Estimated by a model fitted to DFT

surrogate r²SCAN+rVV10 run on I4/mcm SrS2(112) on I4/mmm Bi2O2Se(103) finished: W_sep = 0.82 J/m²
surrogate r²SCAN+rVV10 run on P-6m2 WN(0001) on Fd-3m Bi2Ir2O7(100) finished: W_sep = 2.72 J/m²
surrogate r²SCAN+rVV10 run on RuAs₂(010) [Pnnm]/SiO₂(110) [I-42d] interface finished: W_sep = 0.88 J/m²
surrogate r²SCAN+rVV10 run on ZrB₁₂(100) [Fm-3m]/LaNi₂(100) [Fd-3m] interface finished: W_sep = 3.95 J/m²
surrogate r²SCAN+rVV10 run on Au(110) [Fm-3m]/Y₃Ge₅(010) [Fdd2] interface finished: W_sep = 2.44 J/m²
surrogate r²SCAN+rVV10 run on CoSn(0001) [P6/mmm]/Cu₃Au(100) [Pm-3m] interface finished: W_sep = 3.4 J/m²
surrogate r²SCAN+rVV10 run on Lu₂WO₆(101) [P2/c]/YAlO₃(001) [Pnma] interface finished: W_sep = 2.36 J/m²
surrogate r²SCAN+rVV10 run on TlI(001) [Cmcm]/SrMg₂As₂(0001) [P-3m1] interface finished: W_sep = 0.48 J/m²